Properties predicted by machine learning for known or invented materials

compound & symmetry & method & spectral position of the reflectivity minimum [nm] \\
\hline
Ca$_2$IrAl & #160 & ML-r²SCAN+rVV10 & 626 \\